## SiGe (100)/NbZn₃ interface
ML-r2SCAN with HSE06 band edges results
remark: this method failed a lab check
barrier height ΦBn: 0.6 eV

## Sr-terminated SrHfO₃ (010)–Ga (010) interface
ML-r2SCAN+rVV10 with HSE06 band edges results
barrier height ΦBn: 2.0 eV

## amorphous Al70Si22Te8 oxide
ML-r2SCAN+rVV10 results
remark: a learned potential made the glass
elastic modulus (E): 118 GPa

## P63/mmc Er(10-10) on P42/mnm RuIn3(100)
ML-r2SCAN+rVV10 results
remark: this method failed a lab check
interfacial work of separation: 2.9 J/m^2

## rhombohedral Mg₂Ti₃V₃H₁₆ [R3̄m]
ML-r2SCAN+U+rVV10 results
estimated bandgap energy: 0.0 eV

## Sc5Nb2W3C10 [P42/mcm]
ML-r²SCAN results
estimated bandgap energy: 0.0 eV

## ScN (001)–CuAu (101) interface
ML-r2SCAN+rVV10 with HSE06 band edges results
barrier height ΦBn: 0.0 eV

## double-layer PbSb₂Cl₄
ML-r2SCAN+rVV10 results
remark: this method failed a lab check
work of adhesion: 0.23 J/m^2

## tetragonal MoO₂F [I4/m]
ML-r2SCAN+U results
remark: without LO-TO splitting
maximum zone-center phonon frequency (no LO-TO splitting): 925 cm^-1

## tetragonal ZnSiAs₂ (110) on orthorhombic perovskite BaTiO₃ (010), fit 2
ML-r2SCAN+rVV10 results
remark: this method failed a lab check
interfacial work of separation: 1.3 J/m^2

## BaMoS3(SeS3) [Fm-3m], F on S's site
ML-r2SCAN with HSE06 band edges results
remark: further charges may be stable
(0/1-) thermodynamic transition level above the valence band edge: 1.1 eV

## amorphous niobium oxynitride (N/(N+O) = 0.59)
ML-r2SCAN with HSE06's shift results
remark: a learned potential made the glass; this method failed a lab check
estimated optical band gap (Tauc): 2.8 eV

## amorphous Si77Ca9B8Zr6 oxynitride with 19% N
ML-r2SCAN with HSE06's shift results
remark: a learned potential made the glass; this method failed a lab check
estimated optical band gap (Tauc): 5.0 eV

## (101̄0) hexagonal LaCo₂Si₃ surface [P6/mmm]
an ML model of the study of adsorption in HSE06+D4 (starting from r2SCAN's structures) results
energy of adsorption of hydrogen from D4-corrected HSE06: -0.7 eV

## Ag2In2SiS6 [Cc]
ML-r2SCAN+rVV10 results
incompressibility: 41 GPa

## orthorhombic BaMgF₄ (010)/α-Ge₃N₄ (101̄0) heterostructure
ML-r2SCAN+rVV10 with HSE06 band edges results
valence band offset (film relative to the substrate): -4.1 eV

## (110) cubic NbRuSb surface [F4̄3m], from the bulk band edges
ML-HSE results
E_vac − E_VBM: 4.5 eV

## monoclinic MgBe₃B₈Se₁₂S₄ [C2], B antisite on the S site, under the most favorable growth conditions for the defect
ML-r2SCAN+rVV10 with HSE06 band edges results
remark: further charges may be stable
defect formation energy at mid-gap: 3.0 eV

## orthorhombic SrCoSb₄Rh₄ [Cmm2]
ML-r²SCAN results
estimated bandgap energy: 0.0 eV

## MgO, substitutional Cl on the O site, under the most favorable growth conditions for the defect
ML-r2SCAN with HSE06 band edges results
remark: further charges may be stable
defect formation energy at mid-gap: 1.8 eV

## monoclinic CrAg₈Ga₇O₁₆ [P2/m]
ML-r2SCANh results
enthalpy of formation: -1.4 eV per atom

## triclinic Zn₆Cd₅Hg₄S₉O₆ [P1̄]
ML-r²SCAN results
ε(0): 14

## Al3In3Cu3Te4Se8 [I-4]
ML-r²SCAN results
resistivity ρ at 300 K: 87 μΩ cm

## Y3Co6Cu2Au3 [P-1]
ML-r²SCAN results
estimated bandgap energy: 0.0 eV

## BAs (001)/LaSi interface
ML-r²SCAN results
specific interface energy γi: -0.4 J/m^2

## monoclinic Sn₃TeSe₆ [P2₁/m]
ML-r2SCAN+rVV10 results
elastic shear modulus: 11 GPa

## amorphous Sn₀.₆₆Bi₀.₂₆Zn₀.₀₈O₁.₇₉
ML-r²SCAN results
remark: a learned potential made the glass
ε(0): 18

## amorphous Ta₀.₄₈Al₀.₂₆La₀.₁₆Si₀.₁O₂.₀₃
an ML model of a learned potential results
dens.: 5.9 g/cc

## NiTl7Br12 [Imm2]
ML-r2SCAN+rVV10 results
enthalpy of formation: -0.8 eV per atom

## tetragonal Cu₄Au₃Al₄ [I4/mmm], single Al ↔ Cu site swap, charge: 0
ML-r²SCAN results
formation energy of a close antisite pair: 0.3 eV

## (101̄4) rhombohedral Ca₂BiGaO₆ surface [R3]
an ML model of the study of adsorption in HSE06 (starting from r2SCAN's structures) results
Ead of H using HSE06: -2.4 eV

## trigonal MgRh₂Sn₂ [P3̄]
ML-r²SCAN results
elastic shear modulus: 48 GPa